Estimated by a model fitted to DFT

Task: estimate the estimated r2SCAN+rVV10 result for hexagonal Mg(0001)/cubic YB12(110).
Answer: work of separation 2.5 J/m²

Q: What does estimated r2SCAN+rVV10 give for tetragonal TiAlN2(001) [rock salt (100)]/orthorhombic Ca2SiO4(100) (remark: this method failed a lab check: work of separation)?
A: The work of separation is 1.1 J/m².

Task: estimate the estimated r2SCAN+rVV10 result for Pm-3m NbRh3(100) on P42/mnm IrO2(101).
Answer: work of separation 4.6 J/m²

Q: What does estimated r2SCAN+rVV10 give for trigonal Te(10-10)/cubic CuI(100)?
A: The work of separation is 0.3 J/m².

Q: What does estimated r2SCAN+rVV10 give for tetragonal BiOCl(001)/rhombohedral Sr2NI(10-11)?
A: The work of separation is 0.3 J/m².

Task: estimate the estimated r2SCAN+rVV10 result for zircon TbVO4(110)/hexagonal ZnO(10-10).
Answer: work of separation 1 J/m²

Task: estimate the estimated r2SCAN+rVV10 result for chalcopyrite CuAlTe2(110)/tetragonal CdSnAs2(110).
Answer: work of separation 1.2 J/m²

Q: What does estimated r2SCAN+rVV10 give for Mn5Si3-type Ti5Si3(10-10)/CsCl-type ErMg(110)?
A: The work of separation is 3 J/m².

Q: What does estimated r2SCAN+rVV10 give for P42/mnm TaO2(100) on P63/mmc Cd(10-10)?
A: The work of separation is 0.5 J/m².

Task: estimate the estimated r2SCAN+rVV10 result for tetragonal PdHg(101)/tetragonal Dy2O2Te(102) (remark: this method failed a lab check: work of separation).
Answer: work of separation 0.7 J/m²

Task: estimate the estimated r2SCAN+rVV10 result for P63/mmc Er(0001) on C2/m Ga4GeO8(001) (remark: this method failed a lab check: work of separation).
Answer: work of separation 3.8 J/m²

Q: What does estimated r2SCAN+rVV10 give for tetragonal Ta3B2(100)/cubic NaF(100) (remark: this method failed a lab check: work of separation)?
A: The work of separation is 1.1 J/m².

Q: What does estimated r2SCAN+rVV10 give for FeSi-type PdGa(100)/cubic RhSi(111)?
A: The work of separation is 2.9 J/m².

Task: estimate the estimated r2SCAN+rVV10 result for cubic YB6(110)/cubic ScNiSb(110) (remark: this method failed a lab check: work of separation).
Answer: work of separation 2.9 J/m²

Task: estimate the estimated r2SCAN+rVV10 result for R-3m NaInS2(10-14) on Pbca PdS2(001).
Answer: work of separation 0.5 J/m²

Task: estimate the estimated r2SCAN+rVV10 result for Pm-3n Nb3Sn(110) on Pm-3m VTc(110).
Answer: work of separation 5 J/m²